Surrogate-model predictions

P4/nmm PaAs2(001) on Fm-3m Rb2O(111) by ML-predicted r2SCAN+rVV10 (remark: this method failed a lab check: work of separation) → ideal work of separation (W_sep) 0.4 J m⁻²
cubic SiGe(110) deposited on monoclinic MgV2O6(001) by ML-predicted r2SCAN+rVV10 → ideal work of separation (W_sep) 0.87 J m⁻²
cubic perovskite SrMnO3(100) deposited on cubic C(100) by ML-predicted r2SCAN+rVV10 → ideal work of separation (W_sep) 4.62 J m⁻²
Ce(111) on HfN(110) (rock salt structure) by ML-predicted r2SCAN+rVV10 (remark: this method has passed no lab check, and failed one on pairs that react) → separation work 3.53 J m⁻²
cubic YMg(100) deposited on tetragonal BaWO4(112) by ML-predicted r2SCAN+rVV10 (remark: this method failed a lab check: work of separation) → ideal work of separation (W_sep) 1.68 J m⁻²
Ru(0001) bonded to molybdenum disilicide-structured MoSi2(001) by ML-predicted r2SCAN+rVV10 (remark: this method has passed no lab check, and failed one on pairs that react) → separation work 4.68 J m⁻²
orthorhombic LaRh(001) deposited on hexagonal WC(10-10) by ML-predicted r2SCAN+rVV10 → ideal work of separation (W_sep) 3.37 J m⁻²
P42/mnm IrO2(100) on F-43m ZnTe(110) by ML-predicted r2SCAN+rVV10 (remark: this method failed a lab check: work of separation) → ideal work of separation (W_sep) 1.42 J m⁻²